{"formula": "Ca solute in Pt at 600 K", "xc": "ML-r²SCAN", "ΔG_seg at grain boundaries [eV]": -0.81}